Surrogate-model predictions

compound & theory & remark & result \\
\hline
body-centered cubic Na(111) grown on cubic LaS(100) & estimated r²SCAN+rVV10 & - & work of separation per unit area 0.45 J/m² \\
Sr-terminated SrZrO$_{3}$(101)/Cu$_{3}$Au(111) interface & estimated r²SCAN+rVV10 & this method failed a lab check: a work of adhesion's change between two substrates & interface separation energy 1.26 J/m² \\
α-Li$_{2}$O(111) grown on scheelite-type CaZnF$_{4}$(101) & estimated r²SCAN+rVV10 & - & work of separation per unit area 0.9 J/m² \\
fcc Cu(100) grown on cubic ZnSe$_{2}$(110) & estimated r²SCAN+rVV10 & this method failed a lab check: work of separation & work of separation per unit area 1.91 J/m² \\
P4/mmm MnPd(101) on Fm-3m TiN(100) & estimated r²SCAN+rVV10 & - & work of separation per unit area 1.84 J/m² \\
orthorhombic ZrPtGe(001) grown on hexagonal NiSb(10-10) & estimated r²SCAN+rVV10 & - & work of separation per unit area 1.88 J/m² \\
Cmcm TiSi2(001) on Pm-3m FeCo(110) & estimated r²SCAN+rVV10 & - & work of separation per unit area 4.05 J/m² \\
face-centered cubic Pd(100) grown on cubic ZrRh$_{3}$(110) & estimated r²SCAN+rVV10 & - & work of separation per unit area 4.44 J/m² \\